# Properties predicted by machine learning for materials that may not exist (not simulated directly)

amorphous Si45Sc29Sr26 oxynitride with 23% N was studied in an ML model of a learned potential, where its mass per unit volume equals 3.50 g/cm3.
Within ML-r2SCAN+rVV10, the (11-22) surface of BiScWO6 (P-31c) is found to have an ionization energy of 6.51 eV.
Within ML-r2SCAN meta-GGA, triclinic F7HIRb (#2) is found to have a hole effective mass of 20.3 mₑ.
Within an ML model of a learned potential, non-crystalline Al0.65Si0.21La0.14O1.6 is found to have a mass per unit volume of 3.37 g/cm3.